Machine-learning estimates for real and hypothetical materials.

Formula & Symmetry & Case & Method & E_vac − E_F [eV] \\
\hline
Pt6AgAuB2 & P6/mmm & (11-21) surface & ML-r2SCAN meta-GGA & 5.31 \\